Calculated results with some random noise added

Compound & Space group & System & Method & Remark & Result \\
\hline
monoclinic ZrO2 & P21/c & nearest-neighbor pair of a F interstitial and Ge replacing a Zr atom & approximate HSE06 & Ge_Zr–F_i can rearrange into a lower defect; F_i can rearrange into a lower defect & binding energy evaluated at the conduction band's bottom -0.04 eV \\
Hf0.5Zr0.5O2 in hafnia's polar orthorhombic form, with Hf and Zr in alternate (001) planes & - & Si_Hf-V_Hf pair & approximate HSE06 & Si_Hf–v_Hf(+1) can rearrange into a lower defect; the host may rearrange around Si_Hf–v_Hf(+1); a lower state of Si_Hf–v_Hf(+1) may be missing; the host may rearrange around Si_Hf–v_Hf(0) & transition level above valence band (+1/0) 0.9 eV \\
alpha-Al2O3 & R-3c & 1NN complex of the Si_Al substitutional defect with substitutional Ti on the Al site & approximate HSE06 & - & stabilization energy of the pair in Si_Al(+1) + Ti_Al(-1) → Si_Al–Ti_Al(0) 0.36 eV \\
wurtzite GaN & - & Ca_Ga-Mn_Ga complex & approximate HSE06 & - & binding energy (positive if they attract) (Ca_Ga(-1) + Mn_Ga(-1) → Ca_Ga–Mn_Ga(-2)) -0.66 eV \\
4H-SiC & P63mc & Mg on Si's site next to Si on C's site & approximate HSE06 & - & binding energy (positive if they attract) (Mg_Si(-2) + Si_C(0) → Mg_Si–Si_C(-2)) -0.2 eV \\
HfO2 & Pca21 & Sr on Hf's site next to a vacancy of O & approximate HSE06 & - & binding energy for all-neutral constituents 7.77 eV \\